crystal & method & remark & n-type barrier height [eV] \\
\hline
cubic CoSi(100)/B1 LiH(100) contact, coincidence cell 2 & ML-r2SCAN+rVV10 with HSE06 band edges & this method failed a lab check & 1.49 \\
cubic CoSi(100)/rhombohedral KTbS2(0001) contact, coincidence cell 3 & ML-r2SCAN+rVV10 with HSE06 band edges & this method failed a lab check; 4f levels left out & 2.84 \\
hexagonal Re(10-11)/tetragonal Bi2O2Te(103) contact & ML-r2SCAN+rVV10 with HSE06 band edges & this method failed a lab check & -0.44 \\
tetragonal TiAl(001)/Ag3SbSe4(010) (Pmn2_1) contact & ML-r2SCAN+rVV10 with HSE06 band edges & this method failed a lab check & 0.00 \\
3C-Ag(100)/orthorhombic Si2CN4(100) contact & ML-r2SCAN+rVV10 with HSE06 band edges & this method failed a lab check & 3.43 \\
hexagonal NbAu2(10-10)/cubic BP(110) contact & ML-r2SCAN+rVV10 with HSE06 band edges & this method failed a lab check & 1.31 \\
trigonal Ti2O(0001)/SiO2(101) (P4_12_12) contact & ML-r2SCAN+rVV10 with HSE06 band edges & this method failed a lab check & 2.30 \\
hexagonal Zr3Al3C5(0001)/rhombohedral GaBO3(10-11) contact & ML-r2SCAN+rVV10 with HSE06 band edges & this method failed a lab check & 1.50 \\
Mn5Si3-type Ti5Si3(10-10)/orthorhombic Sr2SnS4(010) contact & ML-r2SCAN+rVV10 with HSE06 band edges & this method failed a lab check & 0.73 \\
hexagonal Ti2AlC(0001)/tetragonal Rb2CaH4(001) contact & ML-r2SCAN+rVV10 with HSE06 band edges & this method failed a lab check & 0.56 \\
cubic TbHg(100)/orthorhombic Cu3AsS4(010) contact & ML-r2SCAN+rVV10 with HSE06 band edges & this method failed a lab check; 4f levels left out & 0.34 \\
TiSi2(111) (Fddd)/cubic Mg2Ge(110) contact & ML-r2SCAN+rVV10 with HSE06 band edges & this method failed a lab check & 0.07 \\
cubic NiMnSb(110)/orthorhombic CuSbS2(001) contact & ML-r2SCAN+rVV10 with HSE06 band edges & this method failed a lab check & 0.66 \\
AlB2-type ThNi2(10-10)/cubic GaSb(111)A contact & ML-r2SCAN+rVV10 with HSE06 band edges & this method failed a lab check & 0.50 \\
cubic LaMg(110)/orthorhombic CaNb2O4(100) contact & ML-r2SCAN+rVV10 with HSE06 band edges & this method failed a lab check & 1.44 \\
hexagonal Ta2GaC(0001)/cubic PtP2(100) contact & ML-r2SCAN+rVV10 with HSE06 band edges & this method failed a lab check & 0.96 \\
face-centered cubic Au(110)/trigonal CaMg2As2(10-11) contact & ML-r2SCAN+rVV10 with HSE06 band edges & this method failed a lab check & 1.06 \\
tetragonal TaO2(110)/rhombohedral Sr2NBr(10-14) contact & ML-r2SCAN+rVV10 with HSE06 band edges & this method failed a lab check & 1.20 \\
cubic Fe(110)/orthorhombic Rh2S3(100) contact & ML-r2SCAN+rVV10 with HSE06 band edges & this method failed a lab check & 0.42 \\
P63/mmc Nd(0001) on P2/c InNbO4(110) & ML-r2SCAN+rVV10 with HSE06 band edges & this method failed a lab check; 4f levels left out & 0.51 \\
P63/mmc Ti(0001) on P4/nmm CaHI(001) & ML-r2SCAN+rVV10 with HSE06 band edges & this method failed a lab check & 0.62 \\
C2/m TaSb2(001) on R3c LiTaO3(11-20) & ML-r2SCAN+rVV10 with HSE06 band edges & this method failed a lab check & 0.74 \\
Pm-3m LaPd3(110) on Pnma CaH2(011) & ML-r2SCAN+rVV10 with HSE06 band edges & this method failed a lab check & 1.41 \\
P-6m2 MoP(10-11) on P-43m Cu3VS4(110) & ML-r2SCAN+rVV10 with HSE06 band edges & this method failed a lab check & 0.80 \\
cubic Laves phase MgCu2(111)/tetragonal Ba4As2O(001) contact & ML-r2SCAN+rVV10 with HSE06 band edges & this method failed a lab check & 0.12 \\
NaCl-type PaAs(100)/monoclinic Te2O5(10-1) contact & ML-r2SCAN+rVV10 with HSE06 band edges & this method failed a lab check & 0.43 \\
cubic TiN(100)/cubic In2O3(100) contact & ML-r2SCAN+rVV10 with HSE06 band edges & this method failed a lab check & -0.39 \\
monoclinic Nb2Se(001)/cubic CsPbBr3(100) contact & ML-r2SCAN+rVV10 with HSE06 band edges & this method failed a lab check & 0.03 \\
cubic AuZn(110)/orthorhombic SiSe2(110) contact, coincidence cell 4 & ML-r2SCAN+rVV10 with HSE06 band edges & this method failed a lab check & 0.54 \\
hexagonal C(0001)/cuprite Cu2O(110) contact & ML-r2SCAN+rVV10 with HSE06 band edges & this method failed a lab check & 1.32 \\
Cmcm TaB(010) on F-43m SiC(110) & ML-r2SCAN+rVV10 with HSE06 band edges & this method failed a lab check & 0.60 \\
cubic FeNi3(100)/β-TeO3(0001) contact & ML-r2SCAN+rVV10 with HSE06 band edges & this method failed a lab check & -0.18 \\